Approximate values: calculated results with some random noise added.

Approximate r²SCAN ΔE_seg per defect for a Σ9(221) grain boundary in Cu with C at interstitial sites 1 and 3, O at the loose substitutional site and S at the tight substitutional site: about -0.69 eV.
Going by approximate r²SCAN (Ansatz, on a learned potential's structure, coarse mesh), the ΔE_seg per defect for the P-doped Rh Σ11(113) GB (interstitial site 1) should be about -1.04 eV.
System: the Ru (10-15) GB co-doped with C (interstitial positions 1 and 3) and O (small-volume substitutional position); functional: approximate HSE06 (Ansatz, on a learned potential's structure, coarse mesh); ΔE_seg per defect: about -1.92 eV.
System: the tungsten Σ5(310) boundary with an interstitial carbon impurity at site #1; functional: approximate r²SCAN (Ansatz, on a learned potential's structure, mesh ang: 24); ΔE_seg per defect: -2.5 eV.
The approximate r²SCAN (Ansatz, relaxing) prediction for the ΔE_seg per defect of a Σ27(115) CSL boundary in copper with interstice 1 occupied by Si and interstice 2 by H is -0.10 eV.
